Estimates, from a fitted model

# ML-estimated Debye temperature [kelvins]; ML-estimated compression modulus [GPa]
BaInPd, 175, 45
Nd4OsBr4, 180, 35
SrAs, 252, 46
Ni0.85Zn0.6Cd1.4Se4 (C2/m, monoclinic), 211, 57
NaAlBr4, 136, 10
PtSiYb, 234, 140
CaGa2Ge2O8, 374, 80
Rb3BiBr6, 119, 12
LaAg0.582Cu0.388Sb2, 245, 71
LuNi2B2N, 390, 210
KTa4Cu3O12, 416, 180
MgSi (P4/nmm), 504, 60
SrMo2Pd2, 247, 130
ScBr3, 165, 15
TiInGa2, 368, 90
Sr2Bi3(AsO)2, 169, 48
MnVSe2, 257, 63
TmNbMo, 229, 130
Al3Ge, 381, 74
As3Os, 365, 150
Al2Cr3C, 456, 160
HfMg0.6Zr0.4Nb, 240, 100
Ni0.68Y0.32, 307, 120
ScI3, 134, 14